Estimated by a model fitted to DFT

Task: estimate the ML-predicted r²SCAN+rVV10 result for Fm-3m VN(100) on P63/mmc V2AlC(0001).
Answer: ideal work of separation (W_sep) 4.1 J/m^2

Task: estimate the ML-predicted r²SCAN+rVV10 result for MoO3(100)/tetragonal BaTiO3(110).
Answer: ideal work of separation (W_sep) 0.4 J/m^2

Task: estimate the ML-predicted r²SCAN+rVV10 result for Li(100)/PtCoO2(0001).
Answer: ideal work of separation (W_sep) 4.8 J/m^2

Task: estimate the ML-predicted r²SCAN+rVV10 result for Pnma LaGaO3(001) on Pbca ZnAs(010).
Answer: ideal work of separation (W_sep) 1.1 J/m^2

Q: What does ML-predicted r²SCAN+rVV10 give for MgS(100)/Sr3GeO(010)?
A: The ideal work of separation (W_sep) is 0.9 J/m^2.

Task: estimate the ML-predicted r²SCAN+rVV10 result for Nb3Pt(110)/ZnTe(110) (remark: this method failed a lab check: work of separation).
Answer: ideal work of separation (W_sep) 2.2 J/m^2

Task: estimate the ML-predicted r²SCAN+rVV10 result for a Sr(111) coating on AlF3(01−12) (remark: this method failed a lab check: a work of adhesion's change between two substrates).
Answer: separation work 0.9 J/m^2

Task: estimate the ML-predicted r²SCAN+rVV10 result for VTc(100)/MgBe2N2(0001) (remark: this method failed a lab check: work of separation).
Answer: ideal work of separation (W_sep) 2 J/m^2